These calculated values have been blurred a little, so none is exact.

At the approximate hybrid DFT (HSE06) level, the metastable (0/-1) defect level below the bottom of the conduction band for a substitutional Y impurity at the Zr site paired with an O vacancy in ZrSiO4 (zirconium silicate) (I4_1/amd) is 2.7 eV.
The approximate hybrid DFT (HSE06) data give the (+1/0) defect level below the bottom of the conduction band for a substitutional Si impurity at the Sc site paired with a substitutional Zr impurity at the Sc site in bixbyite scandia as 0.62 eV.
Q: What is the approximate hybrid DFT (HSE06) binding energy (isolated defects minus complex) for neutral pair from neutral constituents for La on Sr's site next to La on Sr's site in tetragonal SrTiO3 (I4/mcm) (remark: sensitive to the host's soft mode; the perfect host can distort, which the reference lacks)? A: about -0.6 eV.
Using approximate DFT (r2SCAN), we find that the upper-bound estimate of the three-dimensional migration energy barrier for Ti diffusing interstitially in LaAlO3 (LAO) (R-3c, rhombohedral, q=+2) (remark: At the highest saddle the closed shell isn't the lowest electronic state; If the spin changes on the way, to 2 unpaired electrons, the barrier in r2SCAN could be as low as 0.64 eV; If the spin changes on the way, to 2 unpaired electrons, the barrier in HSE06 could be as low as 0.59 eV) is 0.8 eV.
This section concerns Al on Hf's site next to Y on Hf's site in HfZrO4 (Pc, an ordered alloy), whose binding energy (isolated defects minus complex) for Al_Hf^{-1} + Y_Hf^{-1} → (Al_Hf-Y_Hf)^{-2} in approximate DFT (r2SCAN) is 0.24 eV.
The approximate hybrid DFT (HSE06) prediction for the 2D migration barrier in the (1 0 0) plane of F diffusing interstitially in HfO2 (hafnia) (P2_1/c, monoclinic, q=+1) (remark: The r2SCAN search in 96 sites also met a path whose top is at only about 1.8 eV; At the highest saddle the closed shell isn't the lowest electronic state; If the spin changes on the way, to 2 unpaired electrons, the barrier in r2SCAN could be as low as 1.86 eV; If the spin changes on the way, to 2 unpaired electrons, the barrier in HSE06 could be as low as 2.31 eV) is 2.99 eV.
What does approximate r2SCAN+rVV10 with HSE06 band edges give for the valence band offset ΔE_v (positive if lower in WSTe) of the WSTe/PdSe2 vdW heterojunction (remark: this method failed a lab check: barrier for holes)? -1.53 eV.
Estimated ΔE_m for 3D migration for P migration by the vacancy mechanism in Ge (Fd-3m, diamond-cubic, on Ge's site, paired with a vacancy of Ge, charge -2, unpaired electrons: 1) (remark: At the lowest form or the saddle a carrier is only weakly bound, and spreads over much of the supercell) (approximate DFT (r2SCAN)): 0.6 eV.
The predicted ΔE relative to the closest pair (lowest found, q = 0, d = 4.54 Å) for a substitutional Be impurity at the Ga site paired with a substitutional O impurity at the N site in GaN (gallium nitride), using approximate DFT (r2SCAN), is 0.80 eV.
Approximate hybrid DFT (HSE06) puts the (-1/-2) defect level above the top of the valence band for B on Si's site next to B on Si's site in beta-Si3N4 (P63/m) at about 1.9 eV.
